ML-r2SCAN meta-GGA gives Gd8O27Ti8 (space group P1) a bulk modulus B_0 of 164 GPa.
ML-r2SCAN meta-GGA predicts that Hg in Au at 400 K has a Gibbs free energy of grain boundary segregation of -0.28 eV.
ML-r2SCAN+rVV10 predicts that the (10-11) surface of Pd3Sn4 (space group R-3m) has a surface energy per unit area of 1.07 J m-2.
ML-r2SCAN meta-GGA predicts that GdLa3O5S15Th4U2 (space group R-3m) has an estimated bandgap energy of 0.74 eV.
ML-DFT (PBEsol) predicts that the (111) face of IrN (space group Fm-3m) has a surface energy per unit area of 1.65 J m-2.
ML-r2SCAN meta-GGA predicts that Ag2GeMgS4 (space group Pmn2_1) has an ε_∞ (r2SCAN) of 5.61.
ML-r2SCAN meta-GGA gives Cs3Bi2V3O12 (space group P63) a shear elastic modulus of 15.4 GPa.
ML-HSE06 hybrid DFT gives boron at the silicon position in wurtzite-stannite CdCu2Se4Si (remark: further charges may be stable) an acceptor ionization energy (0/-1) of 0.08 eV.
ML-r2SCAN meta-GGA predicts that Ta3Co2Ni4 (space group I4/mmm) has a resistivity ρ at 300 K of 35.7 uOhm cm.
ML-r2SCAN meta-GGA gives the (Al_W + W_Al) defect complex in Al4S8W (space group C2/m) (charge: 0) a swap energy ΔE_swap for two nearby atoms of 0.91 eV.
ML-r2SCAN meta-GGA predicts that a neutral N vacancy in Mg4HfN4 (space group Pbam) (N-rich) has an E_form of 3.58 eV.
ML-r2SCAN meta-GGA predicts that Ge15OsO32 (space group C2) has a m_e* of 4.1 m_e.